Task: estimate the ML-r2SCAN result for Fe5Ni4Pd [No. 123].
Answer: Fermi velocity vF (rms) 5.35 ×10⁵ m/s

Q: What does ML-r2SCAN give for Hf2SnSi [No. 51]?
A: The Fermi velocity vF (rms) is 4.74 ×10⁵ m/s.

Q: What does ML-r2SCAN give for Rh3Sb2Se2 [No. 14]?
A: The Fermi velocity vF (rms) is 2.69 ×10⁵ m/s.

Task: estimate the ML-r2SCAN result for Mn3CuO [Imma].
Answer: Fermi velocity vF (rms) 3.29 ×10⁵ m/s